formula, space group, system, functional, remark, result
"AlP0.125As0.875/AlSb heterostructure, strained to Al0.5625Ga0.4375P (001)", -, -, ML-HSE06 + spin-orbit coupling, this method failed a lab check, valence-band edge of the first layer above that of the second layer -1.4 eV
BaErAgS3, C2/m, "neutral S vacancy, S-rich", ML-r2SCAN+rVV10, -, E_form 2.6 eV
C₈H₂O₃Br₂, P1̄, hydrogen-site manganese, ML-r2SCAN with HSE06 band edges, further charges may be stable, charge-state transition level (-/0) referenced to the VBM 2.5 eV
SrZnAsF, "P4/nmm, No. 129", (102) surface, ML-RPBE, -, RPBE adsorption energy of H 1.0 eV